{"formula": "monolayer h-BN contacted by Mo (111)", "xc": "ML-r²SCAN+rVV10 with HSE06 band edges", "remark": "this method failed a lab check", "electron barrier [eV]": 1.89}
{"formula": "trigonal BaMg2P2 (0001) grown on cubic RbI (110), coincidence cell 2", "xc": "ML-r²SCAN+rVV10 with HSE06 band edges", "valence offset (film less substrate) [eV]": 2.16}